Surrogate-model predictions

{"formula": "β-Si3N4", "sg": "P63/m", "case": "substitutional Sn on the Si sublattice beside substitutional Sn on the Si sublattice", "xc": "ML-predicted HSE06", "neutral-state association energy [eV]": -0.18}
{"formula": "m-HfO2", "case": "lanthanum in place of one hafnium atom beside a fluorine atom occupying an oxygen site", "xc": "ML-HSE06", "binding energy evaluated at mid-gap [eV]": 0.56}
{"formula": "silicon", "case": "In on the Si site paired with substitutional Zn on the Si sublattice", "xc": "surrogate HSE06", "reaction energy gain for In_Si(0) + Zn_Si(0) → In_Si–Zn_Si(0) [eV]": 1.47}
{"formula": "zinc-blende GaAs", "case": "complex of Al occupying one Ga site and a single Cu atom replacing Ga at nearest-neighbour separation", "xc": "surrogate HSE06", "binding energy for Al_Ga(0) + Cu_Ga(0) → Al_Ga–Cu_Ga(0) [eV]": 0}